Machine-learning estimates, not calculations

| crystal | method | remark | work of separation [J m-2] |
|---|---|---|---|
| NaMgAs(101) [P4/nmm]/BiOCl(001) [P4/nmm] stack | ML-estimated r2SCAN+rVV10 | - | 0.4 |
| TaN(11$\bar{2}$0) [P$\bar{6}$2m]/Lu(10$\bar{1}$1) [P6$_3$/mmc] stack | ML-estimated r2SCAN+rVV10 | - | 4 |
| SiO$_2$(110) [I$\bar{4}$2d]/Na$_2$Se(110) [Fm$\bar{3}$m] stack | ML-estimated r2SCAN+rVV10 | - | 1.7 |
| P63/mmc Nd(0001) on Pnma Ni2Si(001) | ML-estimated r2SCAN+rVV10 | - | 3.5 |
| Ba$_2$ZnN$_2$(110) [I4/mmm]/Sr$_2$PdO$_3$(001) [Immm] stack | ML-estimated r2SCAN+rVV10 | - | 0.7 |
| ZrRu(111) [Pm$\bar{3}$m]/MoB$_2$(10$\bar{1}$4) [R$\bar{3}$m] stack | ML-estimated r2SCAN+rVV10 | - | 4 |
| FePt(001) [P4/mmm]/ZrGe(110) [Pnma] stack | ML-estimated r2SCAN+rVV10 | - | 3.9 |
| Al$_4$C$_3$(0001) [R$\bar{3}$m]/TbN(100) [Fm$\bar{3}$m] stack | ML-estimated r2SCAN+rVV10 | - | 1.3 |
| CdSe(100) [F$\bar{4}$3m]/GeTe(100) [Fm$\bar{3}$m] stack | ML-estimated r2SCAN+rVV10 | - | 0.6 |
| Im-3m Mo(110) on Fd-3m Ge(111) | ML-estimated r2SCAN+rVV10 | this method failed a lab check: work of separation | 3.1 |
| TiAlN$_2$(110) [P4/mmm] [rock salt (100)]/Ag(100) [Fm$\bar{3}$m] stack | ML-estimated r2SCAN+rVV10 | - | 1.4 |
| MoP(10$\bar{1}$1) [P$\bar{6}$m2]/LaAlO$_3$(10$\bar{1}$4) [R$\bar{3}$c] stack | ML-estimated r2SCAN+rVV10 | this method failed a lab check: work of separation | 1.7 |